Estimates, from a fitted model

Columns: ML-estimated atomic volume [Å³]; ML-estimated incompressibility [GPa]
TaNaTe₂ is 25.1 50
rhombohedral Cl₀.₃₉I₀.₆₁F₃ (R3̄c) is 17.23 11
Ag₃Mn₂O₄ is 12.93 110
Sr₃Ge₂Sb₄ is 31.6 39
V₂AlNaO₇ is 12.36 68
BiNa₆RbO₆ is 14.95 52
Tl2Cr3H10S3O18 is 10.98 38
NaAs is 24.3 26
Er2HgS4 is 24.3 75
cubic SnLi₂Te₃ (F4̄3m) is 31.3 22
TiMn3Os3N6O26 is 14.18 38
Ni₂Tl₂K₄O₅ is 20.2 34
tetragonal Ce₄Si₂Se₃O₇ (I4₁/amd) is 16.90 110
SF is 19.64 6.7
Ga₃AuNS₂Cl₅ is 24.5 20
NdHoO3 is 14.60 150